Values estimated by a neural network for possibly hypothetical materials (not simulated directly):

Ti6IrCu (P4/mmm), (100) surface
functional: ML-r2SCAN
work function Φ: 4.0 eV

TaFe<sub>5</sub> (No. 123)
functional: ML-r2SCAN
free-carrier plasma frequency: 4.3 eV

81.2TiO<sub>2</sub>–17.3HfO<sub>2</sub>–1.5Ta<sub>2</sub>O<sub>5</sub> glass (mol%)
functional: ML-r²SCAN with HSE06's shift
remark: a learned potential made the glass; this method failed a lab check
estimated Tauc-plot optical bandgap: 4.1 eV

Ca<sub>5</sub>Tl<sub>3</sub>Co<sub>2</sub>Rh<sub>3</sub> (No. 99)
functional: ML-r2SCAN
free-carrier plasma frequency: 2.5 eV

KCl(100)/MgF<sub>2</sub>(101) junction
functional: ML-r²SCAN+rVV10 with HSE06 band edges
valence band offset E<sub>v</sub>(KCl) − E<sub>v</sub>(MgF<sub>2</sub>): 2.5 eV

ZnTe/MgS<sub>0.5</sub>Te<sub>0.5</sub> heterojunction, coherently strained to (001)-oriented GaAs
functional: ML-HSE06 with spin–orbit coupling
remark: this method failed a lab check
valence band offset E<sub>v</sub>(ZnTe) − E<sub>v</sub>(MgS<sub>0.5</sub>Te<sub>0.5</sub>): 1.0 eV

In<sub>2</sub>O<sub>3</sub>(110)/YF<sub>3</sub>(010) junction
functional: ML-r²SCAN+rVV10 with HSE06 band edges
valence band offset E<sub>v</sub>(In<sub>2</sub>O<sub>3</sub>) − E<sub>v</sub>(YF<sub>3</sub>): 3.0 eV

N<sub>37</sub>Zr<sub>25</sub>Si<sub>38</sub> glass (3.314 g/cm3)
functional: ML-r²SCAN+rVV10
remark: a learned potential made the glass
elastic modulus (E): 259 GPa